Machine-learning estimates, not calculations

According to ML-predicted HSE, the H–S complex (H_C–S_Si) in 4H-silicon carbide (P63mc) (remark: shallow levels aren't counted) has a transition level above valence band (0/-1) of 2.52 eV.
At the ML-predicted HSE level, the Ta–Ni complex (Ta_Zr–Ni_i) in baddeleyite (zirconia) (remark: shallow levels aren't counted) shows a transition level above valence band (+1/0) of 4.45 eV.
According to surrogate HSE, the As–Co complex (As_Al–Co_i) in alpha-alumina (remark: shallow levels aren't counted) has a transition level above valence band (-2/-3) of 7.5 eV.
According to ML-predicted HSE, the Lu–Na complex (Lu_Hf–Na_i) in baddeleyite-type hafnium oxide (remark: shallow levels aren't counted) has a transition level above valence band (0/-1) of 5.65 eV.